# Values estimated by a neural network for materials that may not exist (not calculations)

an ML model of a learned potential predicts that amorphous In0.64La0.21Al0.15O0.77N0.49 has a volumetric mass density of 5.1 g/cc. an ML model of a learned potential gives amorphous Al0.52Si0.41Sr0.07O1.32N0.23 a volumetric mass density of 2.9 g/cc.